Cu1 Ni3 (Pmmm) by ML-DFT-r2SCAN => imaginary dielectric function ε2 (interband only) at 5 eV 4.99
Sc3MgAs4 (Pm) by ML-DFT-r2SCAN => elastic modulus c13 54 GPa
ZrBi on Si(110), with segregated C by ML-r2SCAN with HSE06 band edges (remark: this method failed a lab check) => hole injection barrier 0.74 eV
Ag4 Ga3 Mn2 Zr9 (R-3m) by ML-DFT-r2SCAN => figure of merit ρ0λ 27.5 ×10⁻¹⁶ Ω m²